Please note that all values here are machine-learned estimates of the indicated method's results, not actual calculations or measurements. Some random noise has been added.

For the relaxed film-substrate work of separation of the In(101)/wurtzite-structured ZnO(11-20) junction incorporating S at a coverage of 2/3 ML (remark: not checked against measurements), estimated r2SCAN yields 0.7 J m-2.
Based on estimated r2SCAN, the work of adhesion (energy per area to part the interface into relaxed surfaces, leaving the impurity where the energy is lower) for RuAl(110) on Al2O3(100) (β-gallia type) with a sheet density of 1.1e15 S atoms per cm² between them (remark: not checked against measurements) is estimated at about 0.1 J m-2.
If estimated r²SCAN+rVV10 is used for the Mg(0001)/anti-rutile-structured Ti2N(111) stack with Cl at 7.8 atoms per nm² between the layers (remark: this method has passed no lab check, and failed one on pairs that react), the resulting work of separation (relaxed separated slabs minus the joined interface, per unit area, with the impurity on its preferred side) is about 0.6 J m-2.
For reference, the estimated r2SCAN impurity-modified work of separation for the Sn(100)/W5Si3-structured Mo5Si3(101) interface with 12.5 atoms/nm² of F (remark: not checked against measurements) is about 0.1 J m-2.
For the interfacial work of separation (both surfaces relaxed, impurity retained by the one that binds it more strongly) of MnP-structured NiGe(011) coated with Cr(110), with B at an areal density of 8.4 nm^-2 at the boundary (remark: not checked against measurements), estimated r2SCAN yields 3.3 J m-2.
Entry for the interface between Ce(111) and Sr-terminated orthorhombic perovskite-structured SrHfO3(101) containing Zr impurities at 1.1e15 cm⁻² (remark: this method failed a lab check: a work of adhesion's change between two substrates): estimated r²SCAN+rVV10 relaxed separation work = 2.05 J m-2.
